formula	space group	system	functional	change of the net moment by a vacancy [μB]
EuZrNi	Cmcm, #63	neutral nickel-site vacancy (V(Ni))	ML-r²SCAN	0.26